Neural-network predictions for possibly hypothetical materials (not simulated directly):

At the ML-r2SCAN with HSE06's shift level, a-ZnO–WO3–Ga2O3–GeO2 (57.9 mol% ZnO, 21.9 mol% WO3, 9.3 mol% Ga2O3, 10.9 mol% GeO2) (remark: a learned potential made the glass; this method failed a lab check) shows a predicted band gap energy by the Tauc method of 3.9 eV. According to ML-HSE06 hybrid DFT, Hf4Sb2Te6Ru2S in P21 has a predicted energy gap of 0.6 eV.